# Neural-network predictions

Task: estimate the ML-r2SCAN result for WNiRhPt (space group I-4m2, No. 119).
Answer: formation energy per atom -0.2 eV/atom

Task: estimate the ML-r2SCAN result for the CsGeSe (103) surface (space group I4/mmm, No. 139).
Answer: work function 3.0 eV

Task: estimate the ML-r2SCAN result for YPdAuSi2 (space group P4/nmm).
Answer: bulk modulus B0 134 GPa

Q: What does ML-r2SCAN give for YZn12 on InP (001)?
A: The interfacial energy γ is 0.5 J m-2.

Task: estimate the ML-r2SCAN+rVV10 result for Y2GeTe4 (space group Fd-3m, No. 227).
Answer: mh* 0.4 m_e

Q: What does ML-r2SCAN+rVV10 give for Li4P2S6 (space group P-3m1, No. 164)?
A: The isotopically pure average lattice thermal conductivity at room temperature (r2SCAN, BTE) is 2.1 W/m·K.

Q: What does an ML model of a dielectric-dependent hybrid + SOC give for the interface of β-(AlxIn1−x)2O3 (x = 0.75) with β-Al1.25In0.5Ga0.25O3 on β-Al0.5Ga1.5O3(010) (remark: this method failed a lab check)?
A: The valence band lineup (β-Al1.5In0.5O3 measured from β-Al1.25In0.5Ga0.25O3) is -0.1 eV.

Q: What does an ML model of the study of a defect (r2SCAN, against HSE06's band edges) give for a N interstitial defect in Ca3PbSe4 (space group R-3m, No. 166) (remark: further charges may be stable)?
A: The defect formation enthalpy at mid-gap EF under the growth conditions most favourable to the defect is 3.4 eV.

Task: estimate the ML-r2SCAN result for TiSn6O8F6 (space group C2/m).
Answer: shear modulus 31 GPa

Q: What does ML-r2SCAN+rVV10 with HSE06 band edges give for Pd(001) on ThO2(110) (fluorite structure)?
A: The n-SBH is 3.7 eV.

Q: What does ML-r2SCAN give for the Pr2Tl (120) surface (space group Pmmn, No. 59)?
A: The work function is 3.2 eV.

Task: estimate the ML-r2SCAN+rVV10 result for Lu2S2BrH (space group Fmm2, No. 42).
Answer: mh* 0.9 m_e

Q: What does ML-r2SCAN+rVV10 with HSE06 band edges give for monolayer Bi2Se3 on a Cu3Au (111) electrode (remark: this method failed a lab check)?
A: The n-SBH is -0.8 eV.

Q: What does ML-r2SCAN+rVV10 give for MoCdTeO6 in bilayer form (remark: this method failed a lab check)?
A: The W_sep is 0.55 J m-2.

Task: estimate the ML-HSE06 + SOC result for the interface of AlxGa1−xAs (x = 0.125) with Ge1−xSnx (x = 0.09375) on Si0.5Ge0.5(001) (remark: this method failed a lab check).
Answer: conduction band lineup (Ge0.90625Sn0.09375 measured from Al0.125Ga0.875As) -0.1 eV

Task: estimate the ML-r2SCAN+U, with HSE06's ε∞ result for BaRa2Y2Cu2PtO10 (space group Cm, No. 8).
Answer: static dielectric constant 16